Estimates, from a fitted model

For each compound: ML-estimated energy gap [eV]; ML-estimated thermal conductivity [W/m·K]; ML-estimated enthalpy of formation [eV/at.]; ML-estimated Debye temperature [K]; ML-estimated high-frequency permittivity
LiBa2In0.03Al0.97S4: 3.83, 1.34, -1.98, 277, 4.5
Cs2Pt(BrO3)6: 2.73, 1.16, -0.34, 194, 3.5
LaV3Se2O15: 2.88, 2.04, -2.00, 352, 3.8
ErV2Bi0.94Y0.06O8: 2.68, 2.28, -2.59, 356, 4.8
NdHo2.97Dy0.03Se6: 1.51, 1.03, -2.11, 231, 7.8
Cs3CdSbTe4: 1.73, 0.397, -0.85, 111, 5.2
Gd4Ge(SeO)4: 1.57, 1.49, -2.64, 275, 6.4
Ba6In4Fe14O33: 2.06, 3.23, -2.08, 400, 4.5
Ba3Mn2O7: 1.67, 1.60, -2.63, 372, 4.7
Na2MoRh0.4O3.6: 1.32, 2.82, -1.94, 411, 4.3
NaEuO3: 2.51, 3.16, -2.32, 331, 3.8
Sb2S2.75Se0.25: 1.56, 0.95, -0.28, 210, 12
ErMn0.2Fe0.8O3: 1.77, 3.33, -2.91, 459, 5.0
NaK2Ag2S4: 1.77, 0.75, -0.79, 217, 4.8
Cs0.95Rb0.05DyCdTe3: 1.78, 0.65, -1.21, 136, 6.3
Cr3CoGaS7: 1.01, 2.89, -0.85, 386, 10
Na2VP2S8: 1.64, 1.23, -0.80, 233, 4.6
KAl2Ag3Se5: 2.28, 0.315, -0.77, 190, 5.5
Li3ScTb2O6: 5.64, 2.52, -3.25, 488, 3.6
SrTb2Cu2O6: 1.59, 3.04, -2.66, 399, 5.6
Ta2MoI2O11: 2.92, 1.70, -1.94, 292, 4.8
Cs3Bi0.1Sb1.9I9: 1.96, 0.272, -0.97, 111, 5.9
Na2CaGeO4: 4.75, 3.60, -2.39, 427, 2.7
Na3MoS4F: 2.77, 1.24, -1.37, 247, 3.8